Estimated by a model fitted to DFT

Crystal & Symmetry & System & Method & Remark & E_C − ε(-2/-3) [eV] \\
\hline
4H-SiC & P63mc & complex of Au substituting for C and B on the C site & ML-predicted HSE06 & shallow levels aren't counted & 0.12 \\